ML estimates for real and hypothetical materials:

Within ML-r²SCAN+rVV10, amorphous Si₀.₆₉Al₀.₃₁O₁.₃₄N₀.₃₄ (remark: a learned potential made the glass) is found to have a formation energy of -2.57 eV atom⁻¹.
amorphous Co₅₇Si₂₁W₁₂Y₁₀ was studied in ML-r²SCAN (remark: a learned potential made the glass), where its formation energy equals -0.10 eV atom⁻¹.
amorphous K28As7Se65 was studied in ML-r²SCAN+rVV10 (remark: a learned potential made the glass), where its formation energy equals -0.41 eV atom⁻¹.
Within ML-r²SCAN+rVV10, amorphous Hf57Al26Ba17 oxynitride with 32% N (remark: a learned potential made the glass) is found to have a formation energy of -2.85 eV atom⁻¹.
Within ML-r²SCAN+rVV10, amorphous Ge40Zn40W20 oxide (remark: a learned potential made the glass) is found to have a formation energy of -1.84 eV atom⁻¹.
Within ML-r²SCAN+rVV10, amorphous C54Si39N7 at 2.682 g/cm³ (remark: a learned potential made the glass) is found to have a formation energy of 0.24 eV atom⁻¹.
amorphous Cr42Si31Y27 oxynitride with 12% N was studied in ML-r²SCAN+rVV10 (remark: a learned potential made the glass), where its formation energy equals -2.82 eV atom⁻¹.
amorphous Al₂O₃-Ta₂O₅-ZrO₂ (molar ratio 34.7:26.6:38.7) was studied in ML-r²SCAN+rVV10 (remark: a learned potential made the glass), where its formation energy equals -3.25 eV atom⁻¹.
amorphous Te₆₁As₃₃Sb₆ was studied in ML-r²SCAN+rVV10 (remark: a learned potential made the glass), where its formation energy equals 0.11 eV atom⁻¹.
Within ML-r²SCAN+rVV10, amorphous Ca53Zr47 oxide (remark: a learned potential made the glass) is found to have a formation energy of -3.45 eV atom⁻¹.
Within ML-r²SCAN+rVV10, amorphous Se₄₀Ge₂₉S₂₂Si₉ (remark: a learned potential made the glass) is found to have a formation energy of -0.28 eV atom⁻¹.
Within ML-r²SCAN+rVV10, amorphous C₀.₆₄H₀.₃₆ (ρ = 2.342 g/cm³) (remark: a learned potential made the glass) is found to have a formation energy of 0.28 eV atom⁻¹.
Within ML-r²SCAN+rVV10, amorphous HfO₂-Ga₂O₃-SiO₂-In₂O₃ (molar ratio 52.8:13.5:24.5:9.2) (remark: a learned potential made the glass) is found to have a formation energy of -2.94 eV atom⁻¹.
Within ML-r²SCAN+rVV10, amorphous Si71Al18Na11 oxide (remark: a learned potential made the glass) is found to have a formation energy of -2.97 eV atom⁻¹.
Within ML-r²SCAN+rVV10, amorphous B₀.₈₅Zr₀.₁₅O₀.₂₇N₀.₈₇ (remark: a learned potential made the glass) is found to have a formation energy of -1.43 eV atom⁻¹.
amorphous La₂O₃-SiO₂-ZrO₂-HfO₂ (molar ratio 55:24.8:12.4:7.8) was studied in ML-r²SCAN+rVV10 (remark: a learned potential made the glass), where its formation energy equals -3.64 eV atom⁻¹.
Within ML-r²SCAN+rVV10, amorphous Si58Al22B11Y9 oxynitride with 45% N (remark: a learned potential made the glass) is found to have a formation energy of -2.14 eV atom⁻¹.
Within ML-r²SCAN+rVV10, amorphous WO₃-La₂O₃-SrO (molar ratio 77.2:8.7:14.1) (remark: a learned potential made the glass) is found to have a formation energy of -2.61 eV atom⁻¹.
Within ML-r²SCAN+rVV10, amorphous La43Zr29Ta15Hf13 oxide (remark: a learned potential made the glass) is found to have a formation energy of -3.65 eV atom⁻¹.
Within ML-r²SCAN+rVV10, amorphous Si63Fe37 oxide (remark: a learned potential made the glass) is found to have a formation energy of -2.71 eV atom⁻¹.
amorphous Zn33Si29Ge24Mo14 oxide was studied in ML-r²SCAN+rVV10 (remark: a learned potential made the glass), where its formation energy equals -2.19 eV atom⁻¹.
amorphous TeO₂-Nb₂O₅-TiO₂-Ta₂O₅ (molar ratio 81.5:6:9.8:2.7) was studied in ML-r²SCAN+rVV10 (remark: a learned potential made the glass), where its formation energy equals -1.59 eV atom⁻¹.
amorphous Cu₇₆Zr₂₄ was studied in ML-r²SCAN (remark: a learned potential made the glass), where its formation energy equals -0.06 eV atom⁻¹.
Within ML-r²SCAN+rVV10, amorphous Al56Mo44 oxide (remark: a learned potential made the glass) is found to have a formation energy of -2.73 eV atom⁻¹.
Within ML-r²SCAN+rVV10, amorphous S₈₇Y₁₁As₂ (remark: a learned potential made the glass) is found to have a formation energy of -0.30 eV atom⁻¹.
Within ML-r²SCAN+rVV10, amorphous Se₆₆Ge₂₈Bi₆ (remark: a learned potential made the glass) is found to have a formation energy of -0.20 eV atom⁻¹.
Within ML-r²SCAN+rVV10, amorphous Si₀.₉₂Sr₀.₀₈O₀.₄₇N₀.₉₆ (remark: a learned potential made the glass) is found to have a formation energy of -1.66 eV atom⁻¹.
Within ML-r²SCAN+rVV10, amorphous As22Ge12Se60Te6 (remark: a learned potential made the glass) is found to have a formation energy of -0.08 eV atom⁻¹.
Within ML-r²SCAN+rVV10, amorphous Ni84W16 oxide (remark: a learned potential made the glass) is found to have a formation energy of -1.69 eV atom⁻¹.
amorphous ZnO-doped Ga₂O₃ (19.8 mol% ZnO) was studied in ML-r²SCAN+rVV10 (remark: a learned potential made the glass), where its formation energy equals -1.96 eV atom⁻¹.
amorphous TiO₂-Nb₂O₅-SiO₂ (molar ratio 58.3:19:22.6) was studied in ML-r²SCAN+rVV10 (remark: a learned potential made the glass), where its formation energy equals -3.06 eV atom⁻¹.
Within ML-r²SCAN+rVV10, amorphous SiO₂-Al₂O₃-In₂O₃ (molar ratio 79.5:17.5:3) (remark: a learned potential made the glass) is found to have a formation energy of -2.94 eV atom⁻¹.